Surrogate-model predictions

| crystal | symmetry | system | theory | remark | result |
|---|---|---|---|---|---|
| monoclinic ZrO2 | - | Mn-on-Zr substitution and substitutional N on the O site side by side | ML-HSE06 | - | energy gain upon Mn_Zr(0) + N_O(0) → Mn_Zr–N_O(0) 1.15 eV |
| h-BN | P63/mmc | nearest-neighbour configuration of As substituting for B and Hf substituting for B | ML-estimated HSE06 | shallow levels aren't counted | distance of the +1/0 level below the conduction band 1.81 eV |
| anatase TiO2 | I41/amd | B on Ti's site next to N on O's site | estimated HSE06 | - | binding energy in the neutral charge state 2.22 eV |
| rutile SnO2 | - | Na_i defect adjacent to Ga occupying one Sn site | surrogate HSE06 | shallow levels aren't counted | +1/0 thermodynamic level below the CBM 2.52 eV |